Surrogate-model predictions

surrogate r2SCAN gives migration of the Re interstitial in tetragonal zirconium orthosilicate [I4₁/amd, tetragonal] (zircon-type, triply positive) a migration barrier of 1.37 eV. ML-predicted HSE06 predicts that migration of the Fe interstitial in hexagonal silicon nitride [P6₃/m, hexagonal] (β-phase, triply positive) has a migration barrier of 0.38 eV. ML-predicted r2SCAN predicts that migration of the La_Si–V_Si pair in cubic cobalt disilicide [Fm3̄m, cubic] (fluorite-type) has a migration barrier of 2.64 eV. estimated r2SCAN gives migration of the Pd interstitial in gallium(III) arsenide (net charge 0) a migration barrier of 0.3 eV. ML-predicted r2SCAN predicts that Nb migration by the interstitial mechanism in YOF [R-3m] (rhombohedral, charge 0) has a migration barrier of 1.76 eV. estimated r2SCAN predicts that migration of the Cl_O–V_O pair in magnesia (singly positive) has a migration barrier of 4.63 eV. surrogate r2SCAN predicts that migration of the Pd interstitial in tetragonal zirconium oxide [P4₂/nmc, tetragonal] (tetragonal, singly positive) has a migration barrier of 1.69 eV. ML-r2SCAN gives migration of the Te interstitial in tetragonal stannic oxide [P4₂/mnm, tetragonal] (rutile, doubly positive) a migration barrier of 1.05 eV. ML-HSE06 gives migration of the Ba interstitial in zinc(II) oxide (doubly positive) a migration barrier of 0.75 eV. ML-predicted r2SCAN predicts that migration of the N interstitial in cubic dicopper oxide [Pn3̄m, cubic] (cuprite, triply negative) has a migration barrier of 1.09 eV. ML-predicted r2SCAN predicts that migration of the Ag interstitial in trigonal germanium oxide [P3₁21, trigonal] (α-quartz, doubly positive) has a migration barrier of 0.23 eV. ML-predicted r2SCAN predicts that migration of the Lu_Ni–V_Ni pair in cubic nickel disilicide [Fm3̄m, cubic] (fluorite-type) has a migration barrier of 3.46 eV. estimated HSE06 predicts that migration of the Re interstitial in hexagonal beryllia [P6₃mc, hexagonal] (wurtzite, doubly positive) has a migration barrier of 1.87 eV. estimated r2SCAN gives Y migration by the interstitial mechanism in HfO2 [Pca21] (polar orthorhombic, charge +3) a migration barrier of 2.5 eV. ML-predicted r2SCAN predicts that migration of the Ta interstitial in cubic yttrium aluminum garnet [Ia3̄d, cubic] (garnet, singly positive) has a migration barrier of 1.34 eV. ML-r2SCAN gives migration of the O interstitial in aluminum arsenide (doubly negative) a migration barrier of 2.09 eV.